Machine-learning estimates for known or invented materials (not calculations).

Q: What does ML-r2SCAN+rVV10 give for Na11K2Br12Cl in No. 5?
A: The ΔE(VB1–VB2) is 0.00 eV.

Task: estimate the ML-r2SCAN result for the In2Mo6O (110) surface in No. 12.
Answer: azimuthally averaged tensile surface stress 2.1 N/m

Q: What does ML-r2SCAN give for Hf3As2AuZn3 in No. 189?
A: The lowest plasmon energy ħω_pl is 17 eV.

Task: estimate the ML-r2SCAN+U result for Ti4Sc3Si2Se15 in No. 4.
Answer: lattice vibrational free energy at 100 K 29 meV/atom

Q: What does ML-r2SCAN+U give for W2MnO5 in No. 133?
A: The c-axis electron effective mass is 1.5 mₑ.

Q: What does ML-r2SCAN+U shifted to the HSE06 gap give for HfV3OF17 in Pc?
A: The ideal solar cell efficiency for a 0.5 μm thick absorber with direct absorption only is 0 %.

Task: estimate the ML-r2SCAN with HSE06's shift result for melt-quenched amorphous La0.71Mg0.29O0.43N0.62 (remark: a learned potential made the glass; this method failed a lab check).
Answer: RI at 633 nm 2.44

Task: estimate the ML-r2SCAN result for Co2Li2C in No. 123.
Answer: maximum on-site magnetic moment 1.4 μB

Task: estimate the ML-r2SCAN+rVV10 result for PuRb2SbTe4 in No. 10.
Answer: VB1–VB2 splitting in the spin channel of the VBM 0.15 eV

Q: What does ML-r2SCAN give for Sn2FeNb3Sb3 in No. 59?
A: The electronic density of states at the Fermi level N(E_F) is 0.37 per eV per atom.

Q: What does ML-r2SCAN give for Pt2Fe4La3Ca16 in No. 83?
A: The width of the magnon spectrum is 192 meV.

Q: What does ML-r2SCAN+rVV10 give for BiAg2KCl6 in No. 146?
A: The ΔE(VB1–VB2) is 0.04 eV.